The (102) surface plane of InLiSe$_2$ (space group No. 122) (from the bulk band edges) was studied in ML-r²SCAN+rVV10, where its ionization energy equals 6.28 eV.

Nb$_2$O$_5$ (space group No. 5) was studied in ML-r²SCANh (remark: without LO-TO splitting), where its highest Γ-point phonon frequency equals 905 1/cm.

Within ML-r2SCAN, Mn$_3$O$_6$Sc (space group No. 206) is found to have a formation enthalpy of -2.54 eV atom⁻¹.

a-Ge$_{63}$Sb$_{12}$Te$_{25}$ was studied in ML-r²SCAN+rVV10 (remark: a learned potential made the glass), where its formation energy equals 0.13 eV atom⁻¹.

a film of NbIr (110) on ZnGeAs$_2$ (110) was studied in ML-r²SCAN+rVV10 (remark: this method failed a lab check), where its work of separation per unit area equals 2.94 J/m2.

La$_3$Cr deposited on a-ZrO$_2$ was studied in ML-r2SCAN (remark: a learned potential made the glass; this method failed a lab check), where its effective gate work function φ$_m$,eff equals 3.59 eV.

Within ML-r2SCAN, BeCs$_2$F$_4$ (space group No. 148) is found to have an ε$_{inf}$ of 2.12.

Within ML-HSE06, Ge$_2$Se$_6$V (space group No. 12) is found to have a predicted E$_g$ of 0.13 eV.

CoMn$_3$Mo$_2$ (space group No. 65) was studied in ML-r2SCAN, where its predicted E$_g$ equals 0.00 eV.

Within ML-r²SCAN+rVV10 with HSE06 band edges, a Ti$_5$Te$_4$ (110)/AgAlSe$_2$ (101) stack (remark: this method failed a lab check) is found to have a φ$_{Bn}$ of 0.71 eV.

The (02-21) surface plane of Na$_4$Pu$_3$S$_8$U (space group No. 166) was studied in ML-r2SCAN, where its workfunction equals 3.13 eV.

Within ML-r²SCAN with HSE06 band edges, the Cr$_3$Ge/Ga$_2$AsSb (001) contact (remark: this method failed a lab check) is found to have a φ$_{Bn}$ of 0.19 eV.

Within ML-HSE06 on a learned potential's paths, Zn vacancy (Va$_{Zn}$) diffusion in Ge$_2$O$_{14}$SbSc$_3$Zn$_3$ (space group No. 2) (ion charge: 2, path: the easiest) is found to have a migration energy ΔE$_m$ of 1.01 eV.

Within ML-r2SCAN, nickel containing dissolved potassium at 600 kelvin is found to have a segregation free energy at grain boundaries (ΔF$_{seg}$) of -2.01 eV.

Within ML-r²SCAN+rVV10, a film of Mg (0001) on KTaO$_3$ (110) (remark: this method failed a lab check) is found to have a work of separation per unit area of 1.01 J/m2.

Within ML-r2SCAN, ILi$_8$Ni$_8$S (space group No. 75) is found to have a formation enthalpy of -0.27 eV atom⁻¹.